Machine-learning estimates for real and hypothetical materials (not first-principles results)

With ML-r²SCAN shifted to the HSE06 gap, we obtain for Rb7N2Cl (I-43m) an onset of direct absorption at 10 per μm of 1.9 eV.
With ML-r²SCAN+rVV10 shifted to the HSE06 gap, we obtain for Rb3B2Sb4Se6F12 (#76) an onset of direct absorption at 10 per μm of 2.4 eV.
Calculations on Ca2PbCl6 (calcium lead chloride) (#162) with ML-r²SCAN+rVV10 shifted to the HSE06 gap yield an onset of direct absorption at 10 per μm of 5.5 eV.
With ML-r²SCAN shifted to the HSE06 gap, we obtain for ZrVCu3Se3S2 (#15) an onset of direct absorption at 10 per μm of 2.2 eV.
With ML-r²SCAN+U shifted to the HSE06 gap, we obtain for KNi(SeO4)2 (P-1) an onset of direct absorption at 10 per μm of 2.5 eV.
With ML-r²SCAN+rVV10 shifted to the HSE06 gap, we obtain for C12H14Cl4O6Zn (#2) an onset of direct absorption at 10 per μm of 4.3 eV.
With ML-r²SCAN shifted to the HSE06 gap, we obtain for ScTaO4 (scandium tantalum oxide) (#109) an onset of direct absorption at 10 per μm of 5.6 eV.
Calculations on FePdF4 (iron palladium fluoride) (#140) with ML-r²SCAN shifted to the HSE06 gap yield an onset of direct absorption at 10 per μm of 3.3 eV.
Calculations on C15H14Te2OS (#1) with ML-r²SCAN+rVV10 shifted to the HSE06 gap yield an onset of direct absorption at 10 per μm of 2.9 eV.
Calculations on Ag2Zn3F8 (silver zinc fluoride) (#12) with ML-r²SCAN shifted to the HSE06 gap yield an onset of direct absorption at 10 per μm of 6.5 eV.
With ML-r²SCAN shifted to the HSE06 gap, we obtain for Bi2Mo4O15 (P21/c) an onset of direct absorption at 10 per μm of 4.1 eV.
Calculations on Rb3Pu3In4Pb2Se14 (#26) with ML-r²SCAN+rVV10 shifted to the HSE06 gap yield an onset of direct absorption at 10 per μm of 2.6 eV.